LiN2W(10-11) surface (P63/mmc) by ML-r²SCAN => work function 4.0 eV
MnS3Sc2(0001) surface (P-3m1) by ML-r²SCAN => work function 3.8 eV
In2IrLa3MgPd8(001) surface (I4/mmm) by ML-GGA-PBEsol => work function 3.7 eV
PrRh2B2N (I4/mmm), (100) surface by ML-r²SCAN => work function 3.7 eV
Co3Ti2(112) surface (I4/mmm) by ML-r²SCAN => work function 3.9 eV
PdNi3 (R-3m), (10-11) surface by ML-r²SCAN => work function 4.7 eV
B4ScY(10-13) surface (P6/mmm) by ML-r²SCAN => work function 3.1 eV
Ga2Pt2Te5(010) surface (C2/m) by ML-r²SCAN+rVV10 => work function 4.8 eV
Nb5V3(10-11) surface (P63/mcm) by ML-GGA-PBEsol => work function 3.9 eV
PtV2(332) surface (I4/mcm) by ML-LDA => work function 4.7 eV
Hg2N3Ti4(01-12) surface (R-3m) by ML-GGA-PBEsol => work function 3.8 eV
MnCo2In (Pmma), (100) surface by ML-r²SCAN => work function 4.4 eV
TiBeBN (P63/mmc), (10-12) surface by ML-r²SCAN => work function 4.0 eV
Te4Ti(10-10) surface (P-3m1) by ML-r²SCAN+rVV10 => work function 4.7 eV
OZr(211) surface (Pm-3m) by ML-r²SCAN => work function 3.1 eV
As2Ni4Zr(100) surface (P42/mnm) by ML-r²SCAN => work function 4.1 eV